Properties predicted by machine learning for real and hypothetical materials

Calculations on a (001)-oriented BaSrSi surface [Pnma] (from the bulk band edges) with ML-DFT-r2SCAN yield an E<sub>vac</sub> − E<sub>VBM</sub> of 2.09 eV.
With ML-DFT-r2SCAN, we obtain for a (100)-oriented MgZrN<sub>2</sub> surface [I4<sub>1</sub>/amd] (from the bulk band edges) an E<sub>vac</sub> − E<sub>VBM</sub> of 4.21 eV.
Calculations on the (010) surface of Ca2NiCrO6 [P21/c] (from the bulk band edges) with ML-r²SCAN+U yield an E<sub>vac</sub> − E<sub>VBM</sub> of 6.36 eV.
Calculations on a (110)-oriented CaSn<sub>2</sub>S<sub>3</sub> surface [I4/mmm] (from the bulk band edges) with ML-DFT-HSE06 yield an E<sub>vac</sub> − E<sub>VBM</sub> of 3.84 eV.
With ML-r²SCAN+rVV10, we obtain for the (010) surface of Sn(SeSiN)F [Pnma] (from the bulk band edges) an E<sub>vac</sub> − E<sub>VBM</sub> of 5.22 eV.
With ML-DFT-HSE06, we obtain for the (11-20) surface of MoPdF6 [R-3] (from the bulk band edges) an E<sub>vac</sub> − E<sub>VBM</sub> of 7.93 eV.
With ML-r²SCAN+rVV10, we obtain for the (101) surface of Na4VO4(OH) [Pnma] (from the bulk band edges) an E<sub>vac</sub> − E<sub>VBM</sub> of 5.50 eV.
With ML-DFT-HSE06, we obtain for a (10-17)-oriented NaNbO<sub>3</sub> surface [R-3] (from the bulk band edges) an E<sub>vac</sub> − E<sub>VBM</sub> of 7.93 eV.
Calculations on a (001)-oriented ZnMnGeO<sub>4</sub> surface [Cmcm] (from the bulk band edges) with ML-r²SCAN+U yield an E<sub>vac</sub> − E<sub>VBM</sub> of 5.60 eV.
With ML-DFT-r2SCAN, we obtain for the (01-1) surface of Sr3(TlO3)As [P-1] (from the bulk band edges) an E<sub>vac</sub> − E<sub>VBM</sub> of 3.35 eV.
With ML-DFT-HSE06, we obtain for a (100)-oriented FeGaSiO<sub>5</sub> surface [Pnma] (from the bulk band edges) an E<sub>vac</sub> − E<sub>VBM</sub> of 9.23 eV.
With ML-r²SCAN+rVV10, we obtain for a (100)-oriented CuInS<sub>2</sub> surface [Pnma] (from the bulk band edges) an E<sub>vac</sub> − E<sub>VBM</sub> of 5.31 eV.